Surrogate-model predictions

Cu3Au(111) on a quartz-type SiO2(0001) substrate was studied in ML-r²SCAN+rVV10 (remark: this method failed a lab check: a work of adhesion's change between two substrates), where its separation work equals 0.45 J m-2. Within ML-r²SCAN+rVV10, the fluorite-type NiSi2(111)/cubic CoSi2(110) interface is found to have an ideal work of separation (W_sep) of 2.46 J m-2. Zn(0001) on BaO-ended BaTiO3(001) (cubic perovskite structure) was studied in ML-r²SCAN+rVV10 (remark: this method failed a lab check: a work of adhesion's change between two substrates), where its separation work equals 0.58 J m-2. the cubic CoSi(100)/tetragonal WSi2(001) interface was studied in ML-r²SCAN+rVV10, where its ideal work of separation (W_sep) equals 4.05 J m-2. Within ML-r²SCAN+rVV10, Pm-3m YbHg(100) on Pnma PdSi(011) is found to have an ideal work of separation (W_sep) of 2.8 J m-2. Within ML-r²SCAN+rVV10, the tetragonal PdHg(101)/wurtz-kesterite Ag2ZnSiS4(010) interface (remark: this method failed a lab check: work of separation) is found to have an ideal work of separation (W_sep) of 0.82 J m-2. Im-3m V(110) on Ama2 Sr2GeSe4(100) was studied in ML-r²SCAN+rVV10 (remark: this method failed a lab check: work of separation), where its ideal work of separation (W_sep) equals 2.29 J m-2. the hexagonal WSe2(0001)/orthorhombic RbO(001) interface was studied in ML-r²SCAN+rVV10, where its ideal work of separation (W_sep) equals 0.28 J m-2.